Machine-learning estimates, not calculations

compound  theory  remark  work of separation [J/m²]
rock salt-type ZrN(110) with a CuPd(110) overlayer  ML-predicted r²SCAN+rVV10  this method has passed no lab check, and failed one on pairs that react  3.36
hexagonal MoN(10-11) on top of orthorhombic PtGe2(010)  ML-predicted r²SCAN+rVV10  -  2.23